At the ML-PBEsol+U level, tetragonal Li$_{7}$Mn$_{3}$HgPF$_{24}$ (#102) shows a static dielectric constant κ of 8.
At the ML-r2SCAN level, the (2 0 1) facet of monoclinic nickel zinc germanide (Ni$_{8}$ZnGe$_{2}$) (#12) shows a WF of 4.7 eV.
According to ML-r2SCAN, monoclinic radium aluminum bromide (RaAlBr$_{5}$) (#14) has a static dielectric constant κ of 7.
At the ML-r2SCAN level, LaIr6Al4 (P-6m2) shows a Drude plasma energy ħΩ_p of 3.5 eV.
At the ML-GW (G0W0 from HSE06) level, orthorhombic cesium lanthanum copper sulfide (CsLa$_{2}$CuS$_{4}$) (#63) shows an estimated energy gap of 2.3 eV.
According to ML-HSE06 on a learned potential's paths, migration of the K vacancy in orthorhombic potassium niobium antimonide (K$_{2}$NbSb) (#63) (ion charge: 1, path: the easiest) has an activation barrier for hopping of 0.2 eV.
At the ML-r2SCAN level, amorphous lanthanum zirconium oxynitride (La$_{0.5}$Zr$_{0.5}$O$_{0.839}$N$_{0.607}$) (remark: a learned potential made the glass) shows a low-frequency dielectric constant of 27.
At the ML-HSE06 level, tetragonal lithium aluminum tin arsenide (LiAlSn$_{2}$As$_{4}$) (#82) shows an estimated energy gap of 1.3 eV.
At the ML-r2SCAN with HSE06 band edges level, an Ag substitutional on Pb ($\mathrm{Ag_{Pb}}$) in rhombohedral octalithium plumbate (#148) (remark: further charges may be stable) shows an acceptor ionization energy (0/-1) of 2.0 eV.
At the ML-r2SCAN+U level, Mn3Ga4Fe2O12 (Fd-3m) (remark: without LO-TO splitting) shows a highest phonon wavenumber at q = 0 (without LO–TO splitting) of 705 1/cm.
According to ML-r2SCAN, orthorhombic Zr(SeO$_{4}$)$_{2}$ (#62) has a static dielectric constant κ of 12.
At the ML-HSE06 with spin–orbit coupling level, Al0.0625Ga0.9375As/Al0.25Ga0.75As0.75Sb0.25 on In0.4375Ga0.5625As(001) (remark: this method failed a lab check) shows a VBM of Al$_{0.0625}$Ga$_{0.9375}$As relative to Al$_{0.25}$Ga$_{0.75}$As$_{0.75}$Sb$_{0.25}$ of -0.1 eV.
At the ML-r2SCAN level, monoclinic Na$_{2}$CdGeO$_{4}$(0 1 0) (#7) (from the bulk band edges) shows an ionization potential of 5.9 eV.
At the ML-r2SCAN level, Ba2Ag2Ga3 (C2/m) shows a Drude plasma energy ħΩ_p of 3.5 eV.
At the ML-PBEsol level, trigonal zirconium silicide (Zr$_{6}$Si) (#147) shows a G of 44 GPa.
According to ML-HSE06, the (1 0 0) facet of tetragonal barium palladium fluoride (BaPdF$_{4}$) (#140) (from the bulk band edges) has an ionization potential of 7.5 eV.
At the ML-r2SCAN level, rhombohedral neodymium iron antimonide (NdFeSb$_{2}$) (#166) shows an electron-phonon resistivity at 300 K of 55 μΩ·cm.
According to ML-r2SCAN, tetragonal Mg-Au-Al compound MgAu$_{7}$Al$_{8}$ (#139) has a G of 30 GPa.
At the ML-HSE06 level, trigonal RbNa$_{2}$LuV$_{2}$O$_{8}$ (#164) shows an estimated energy gap of 5.0 eV.
According to ML-r2SCAN with HSE06 band edges, a Zr substitutional on Y ($\mathrm{Zr_{Y}}$) in orthorhombic yttrium zinc sulfide (Y$_{2}$ZnS$_{4}$) (#62) (under the most favorable growth conditions for the defect) (remark: further charges may be stable) has a formation energy with the Fermi level at midgap of -0.1 eV.
At the ML-r2SCAN level, Na2Cu3O6 (C2/m) shows a formation energy per atom of -0.9 eV per atom.
At the ML-r2SCAN+rVV10 level, 1L ZrS$_{3}$ in contact with Rh (111) shows an unrelaxed W$_{sep}$ of 2.6 J/m2.
At the ML-r2SCAN level, an isolated Pt solute atom in cubic iron (#223) shows a solution energy relative to the elemental solute of -0.6 eV.
At the ML-r2SCAN+rVV10 level, Rb4LaCeU2Cr2Se12 (C2/m) shows a hole mass of 11 m₀.